Surrogate-model predictions

{"compound": "Fm-3m ScSe(100) on P42/nmc HfO2(100)", "method": "ML-predicted r2SCAN+rVV10", "remark": "this method failed a lab check: work of separation", "ideal work of separation [J m-2]": 1.07}